According to ML-r2SCAN, triclinic MgNb3SbMo2Pd4 [P1, #1] has a heat of formation of -0.3 eV/atom. According to ML-r2SCAN, orthorhombic BaAl2SiO3N2 [P212121, #19] has a heat of formation of -2.6 eV/atom.